Estimates for ideal, clean interfaces

hexagonal Si3N4(10-10)/orthorhombic RuP2(010) interface
functional: ML-r2SCAN+rVV10
work of separation per unit area: 1.8 J m-2

hexagonal NbB2(11-20)/cubic NbN(100) interface
functional: ML-r2SCAN+rVV10
work of separation per unit area: 2.6 J m-2

R-3m PtCoO2(0001) on P6/mmm LaCu2(10-11)
functional: ML-r2SCAN+rVV10
work of separation per unit area: 4.6 J m-2

rhombohedral Bi(01-12)/rhombohedral GeTe(11-20) interface
functional: ML-r2SCAN+rVV10
remark: this method failed a lab check: work of separation
work of separation per unit area: 0.5 J m-2

cubic Laves phase HfMo2(110)/monoclinic ZrS3(001) interface
functional: ML-r2SCAN+rVV10
remark: this method failed a lab check: work of separation
work of separation per unit area: 3 J m-2

rhombohedral BaTiO3(11-20)/orthorhombic CaTiO3(001) interface
functional: ML-r2SCAN+rVV10
work of separation per unit area: 2.6 J m-2

Al(111) on polar orthorhombic hafnia-type HfO2(110)
functional: ML-r2SCAN+rVV10
remark: this method failed a lab check: a work of adhesion's change between two substrates
interface separation energy: 1.4 J m-2

tetragonal RbAgO(110)/cubic PrN(100) interface
functional: ML-r2SCAN+rVV10
work of separation per unit area: 0.6 J m-2

orthorhombic SrNbO3(010)/monoclinic CoGe(001) interface
functional: ML-r2SCAN+rVV10
work of separation per unit area: 2.9 J m-2

F-43m NbFeSb(100) on I-42m Cu2HgSiTe4(001)
functional: ML-r2SCAN+rVV10
work of separation per unit area: 2.3 J m-2

orthorhombic Nb3B4(001)/cubic ThN(111) interface
functional: ML-r2SCAN+rVV10
work of separation per unit area: 3.5 J m-2

B20 PdGa(100)/cubic Pd3Sn(100) interface
functional: ML-r2SCAN+rVV10
work of separation per unit area: 3.2 J m-2

body-centered tetragonal In(101)/tetragonal PbTiO3(100) interface
functional: ML-r2SCAN+rVV10
remark: this method failed a lab check: work of separation
work of separation per unit area: 0.6 J m-2

hexagonal WC(10-10)/tetragonal Sn(110) interface
functional: ML-r2SCAN+rVV10
work of separation per unit area: 2.1 J m-2

tetragonal MnPd(110)/cubic C(100) interface
functional: ML-r2SCAN+rVV10
remark: this method failed a lab check: work of separation
work of separation per unit area: 4 J m-2

rutile IrO2(100)/rhombohedral Bi(01-15) interface
functional: ML-r2SCAN+rVV10
work of separation per unit area: 1.5 J m-2

tetragonal WSi2(001)/cubic ZrOS(110) interface
functional: ML-r2SCAN+rVV10
remark: this method failed a lab check: work of separation
work of separation per unit area: 1.3 J m-2

Fm-3m PbS(110) on Fddd Ag2SeO4(001)
functional: ML-r2SCAN+rVV10
work of separation per unit area: 0.7 J m-2

hexagonal Zr5Al3C(10-10)/cubic KZnF3(110) interface
functional: ML-r2SCAN+rVV10
remark: this method failed a lab check: work of separation
work of separation per unit area: 1.7 J m-2

L12 VRh3(110)/orthorhombic Y3Ge5(011) interface
functional: ML-r2SCAN+rVV10
work of separation per unit area: 4.2 J m-2

trigonal HfTe2(0001)/triclinic HfZrO4(101) [baddeleyite (-101)] interface
functional: ML-r2SCAN+rVV10
remark: this method failed a lab check: work of separation
work of separation per unit area: 0.4 J m-2

CoAl(110) on YF3(111)
functional: ML-r2SCAN+rVV10
remark: this method failed a lab check: a work of adhesion's change between two substrates
interface separation energy: 0.7 J m-2

cubic LaNi2(110)/cubic CdF2(110) interface
functional: ML-r2SCAN+rVV10
remark: this method failed a lab check: work of separation
work of separation per unit area: 2.5 J m-2

hexagonal MgB2(10-10)/β-MoTe2(001) interface
functional: ML-r2SCAN+rVV10
work of separation per unit area: 1.3 J m-2